We used a machine-learned model to estimate what the named method would give for every value below; these are not calculations or measurements. Some random noise has been added.

Within ML-predicted r2SCAN, the relaxed adhesion energy (work per area to split the interface, minimized over which surface keeps the impurity) for the Cu(001)/WC-ended ζ-Fe2N-type W2C(110) boundary decorated with 11.3 N atoms per square nanometre (remark: not checked against measurements) comes to 1.43 J/m2.
For the relaxed interfacial work of separation for Bi(0001)/Pd2Si(10-11) (Fe2P structure) with S at an areal density of 2.3 nm^-2 between film and substrate (remark: not checked against measurements), the ML-predicted r2SCAN value is about 0.3 J/m².
For the interface between TiN(001) and FeSi-type CoSi(110) containing 9.2 atoms/nm² of O (remark: this method has passed no lab check, and failed one on pairs that react), the relaxed work of separation (cost per unit area of detaching the film, with the impurity on the more favourable face) at the ML-predicted r2SCAN+rVV10 level of theory is about 1.81 J/m2.
Checked the ML-predicted r2SCAN+rVV10 relaxed separation work (lower of the values for leaving the impurity on the film or on the substrate) for Cu(111) on BaO-ended cubic perovskite-type BaZrO3(001) with H at a dose of 1.1e15 cm^-2 between them (remark: this method failed a lab check: a work of adhesion's change between two substrates) and got 0.84 J/m2.
System: a layer of W(110) on a substrate of ZrC(110) (rock salt structure) with O impurities at 6.4e14 cm⁻² sandwiched between them (remark: not checked against measurements); functional: ML-predicted r2SCAN; separation energy per unit area (after relaxation, impurity kept on the side that minimizes the energy): about 2.65 J/m².
Next is Cu(111) in contact with Nb-ended aluminium diboride-type NbB2(0001) across an interface containing B at a dose of 4.0e14 cm^-2 (remark: this method has passed no lab check, and failed one on pairs that react), where ML-predicted r2SCAN+rVV10 puts the relaxed separation energy per unit area at 4.7 J/m².
For the relaxed separation energy per unit area of an overlayer of Bi(0001) on VC(001) (rock salt structure) with H at a coverage of 1.83 ML at the buried interface (remark: not checked against measurements), ML-predicted r2SCAN yields 0.27 J/m².
